Learned estimates of DFT results for known or invented materials (not calculations):

Calculations on BaBe₅CsH₂Se₇Y in P2₁ with ML-r2SCAN+rVV10 and r2SCAN yield a polaron effective mass m*p (electron) of 1.11 m₀.
With ML-r2SCAN, we obtain for Al₁₆Rh₇Sc₆ in Fm3̄m an ε″ (interband, 3 eV) of 11.0.
With ML-r2SCAN, we obtain for PdAu6Al in I4/mmm a minimum Drude plasma frequency over polarization directions of 6.34 eV.
Calculations on HfLa₃SrTe₁₀ in C2/m with ML-r2SCAN+rVV10 yield an intensity reflection coefficient at 633 nm of 33.7 %.
With ML-HSE06 + spin-orbit coupling, we obtain for a CdS/In₀.₃₇₅Ga₀.₆₂₅As₀.₆₈₇₅Sb₀.₃₁₂₅ heterostructure, strained to InP (001) a predicted bandgap of In₀.₃₇₅Ga₀.₆₂₅As₀.₆₈₇₅Sb₀.₃₁₂₅ of 0.432 eV.
With ML-r2SCAN, we obtain for CuMoRhV in Pmmm an ε″ (interband, 1 eV) of 54.2.
With ML-r2SCAN+rVV10, we obtain for Ga₄Sb₄Si₇Sn in P6₃/mmc an ε″ (interband, 1 eV) of 5.00.
With ML-r2SCAN+rVV10, we obtain for Ge₅Sc₆Se₁₉Te₇ in C2/c a hole DOS mass mdh of 2.20 m₀.
Calculations on Bi₂Nb₈Pd₃Se₁₇ in P2₁/m with ML-r2SCAN yield a ν of 0.291.
Calculations on EuFeKO₃ in Cmcm with ML-r2SCAN+U yield a magnetization M of 0.654 μ_B/atom.
With ML-r2SCAN+U, we obtain for MgMoO₈Sr₄ in R3m an electron effective mass in the ab plane of 2.59 m₀.
Calculations on Pd3Au3Si in R-3m with ML-r2SCAN yield a CIELAB lightness L* of 80.9.